{"compound": "Hf3GeO8", "space_group": "I-42m", "system": "interstitial H", "method": "an ML model of the study of a defect (r2SCAN, against HSE06's band edges)", "remark": "further charges may be stable", "ΔHf of the defect at EF = E_VBM + Eg/2 in its most favorable growth limit [eV]": 1.46}
{"compound": "copper scandium oxide", "space_group": "#166", "system": "Zn_{Cu}, Δμ at the growth limit of lowest defect ΔHf", "method": "ML-r2SCAN with HSE06 band edges", "remark": "further charges may be stable", "E_form (EF at midgap) [eV]": 2.03}